Surrogate-model predictions

Within ML-estimated r2SCAN+rVV10, a tetragonal Ba2PbO4(001)/orthorhombic BaZnF4(010) junction is found to have a work of separation of 0.76 J/m².